Machine-learning estimates, not calculations

| Compound | Theory | Remark | Work of separation [J/m2] |
|---|---|---|---|
| orthorhombic SrBi<sub>2</sub>Ta<sub>2</sub>O<sub>9</sub>(100) with a cubic ZnS(100) overlayer | ML-estimated r²SCAN+rVV10 | - | 1.5 |
| cubic ThNiSn(110) with a cubic VIr<sub>3</sub>(110) overlayer | ML-estimated r²SCAN+rVV10 | this method failed a lab check: work of separation | 4.1 |
| cubic ZrC(100) with a cubic MgAg(110) overlayer | ML-estimated r²SCAN+rVV10 | - | 1.6 |
| tetragonal CuBSe<sub>2</sub>(110) with a hexagonal Hf(10-10) overlayer | ML-estimated r²SCAN+rVV10 | this method failed a lab check: work of separation | 2.4 |
| rhombohedral CaPtF<sub>6</sub>(01-12) with a cubic InP(110) overlayer | ML-estimated r²SCAN+rVV10 | - | 0.7 |
| rhombohedral NaLuS<sub>2</sub>(10-14) with a tetragonal MgGeP<sub>2</sub>(001) overlayer | ML-estimated r²SCAN+rVV10 | - | 0.7 |
| Fm-3m VN(100) on Im-3m V(111) | ML-estimated r²SCAN+rVV10 | - | 3.9 |
| P63/mcm Zr5Ge3(10-10) on Fm-3m NaCl(110) | ML-estimated r²SCAN+rVV10 | this method failed a lab check: work of separation | 0.9 |
| cubic BAs(111)A with a cubic Rh(111) overlayer | ML-estimated r²SCAN+rVV10 | this method failed a lab check: work of separation | 3.8 |
| cubic Li<sub>3</sub>NbO<sub>4</sub>(100) with a hexagonal WC(10-10) overlayer | ML-estimated r²SCAN+rVV10 | this method failed a lab check: work of separation | 0.9 |
| cubic MgAu(110) with a monoclinic Pd<sub>7</sub>Se<sub>2</sub>(001) overlayer | ML-estimated r²SCAN+rVV10 | - | 2.3 |
| tetragonal PbClF(001) with a TiSi<sub>2</sub>(001) (Fddd) overlayer | ML-estimated r²SCAN+rVV10 | this method failed a lab check: work of separation | 0.7 |
| monoclinic Cu<sub>2</sub>GeSe<sub>3</sub>(010) with a monoclinic Ta<sub>2</sub>Se<sub>3</sub>(10-1) overlayer | ML-estimated r²SCAN+rVV10 | this method failed a lab check: work of separation | 0.4 |
| cubic CdF<sub>2</sub>(110) with a cubic TiC(100) overlayer | ML-estimated r²SCAN+rVV10 | this method failed a lab check: work of separation | 1.3 |
| wurtzite-type BeO(10−10) with a Pb(001) overlayer | ML-estimated r²SCAN+rVV10 | this method failed a lab check: a work of adhesion's change between two substrates | 0.4 |
| cubic CaF<sub>2</sub>(110) with a cubic TbHg(100) overlayer | ML-estimated r²SCAN+rVV10 | this method failed a lab check: work of separation | 1 |